Estimates, from a fitted model

Product: Ce2GeO2
ML-estimated highest phonon frequency: 415 cm^-1
It is known that Ga0.54In1.46Se3 has an ML-estimated highest phonon frequency ω_max of 277 cm^-1.
Here we consider KFC2O2, which has an ML-estimated highest optical mode frequency of 2183 cm-1.
LiCl0.1F0.9 has an ML-estimated highest zone-center phonon frequency of approximately 345 cm^-1.
Panel (b): Yb(MnSb3)4, room-temperature ML-estimated highest phonon frequency ω_max 204 cm⁻¹.